Compound  Space group  System  Theory  Remark  Formation energy with the Fermi level at midgap [eV]
copper gallium sulfide  I-42d  gallium-on-sulfur antisite defect (Ga_S), at the defect's most favorable μ limit  ML-r²SCAN with HSE06 band edges  further charges may be stable  2.36
Ti3Sn7O20  Cmmm  Zr on Sn's site, in the growth that favours it most  ML-r²SCAN with HSE06 band edges  further charges may be stable  0.18